Estimates for ideal, clean interfaces

a film of ZrTe(10-10) (P-6m2) on RuAl(110) (Pm-3m) was studied in ML-predicted r²SCAN+rVV10, where its interface separation energy equals 1.64 J m-2.

a film of Pb₂OClF(010) (Cmme) on KN₃(112) (I4/mcm) was studied in ML-predicted r²SCAN+rVV10, where its interface separation energy equals 0.29 J m-2.

a film of MgAg(100) (Pm-3m) on HfS₂(0001) (P-3m1) was studied in ML-predicted r²SCAN+rVV10 (remark: this method failed a lab check: work of separation), where its interface separation energy equals 1.14 J m-2.

Within ML-predicted r²SCAN+rVV10, Fm-3m SnF3(111) on P63mc GaN(10-10) is found to have an interface separation energy of 1.13 J m-2.

a film of VRh₃(111) (Pm-3m) on ScNi₂(111) (Fd-3m) was studied in ML-predicted r²SCAN+rVV10, where its interface separation energy equals 4.6 J m-2.

Within ML-predicted r²SCAN+rVV10, a film of Ca(100) (Fm-3m) on YSi(010) (Cmcm) is found to have an interface separation energy of 1.13 J m-2.

Within ML-predicted r²SCAN+rVV10, a film of Ti₃SiC₂(10-12) (P6₃/mmc) on CuGaO₂(01-12) (R-3m) (remark: this method failed a lab check: work of separation) is found to have an interface separation energy of 2.15 J m-2.

Within ML-predicted r²SCAN+rVV10, a film of TaN(10-10) (P-6m2) on SrTe(100) (Fm-3m) (remark: this method failed a lab check: work of separation) is found to have an interface separation energy of 0.63 J m-2.

Within ML-predicted r²SCAN+rVV10, Cmcm ScGe2(010) on I-42m Cu2CdSnS4(001) (remark: this method failed a lab check: work of separation) is found to have an interface separation energy of 1.61 J m-2.

a film of LiAlSi(110) (F-43m) on C(110) (Fd-3m) was studied in ML-predicted r²SCAN+rVV10, where its interface separation energy equals 3.46 J m-2.

the B-terminated TiB₂(0001) (aluminium diboride type)–Ga(010) interface was studied in ML-predicted r²SCAN+rVV10 (remark: this method has passed no lab check, and failed one on pairs that react), where its work of interfacial separation per unit area equals 3.02 J m-2.

Within ML-predicted r²SCAN+rVV10, a film of Ni₃Sn₄(100) (C2/m) on NiS(11-20) (R3m) is found to have an interface separation energy of 1.99 J m-2.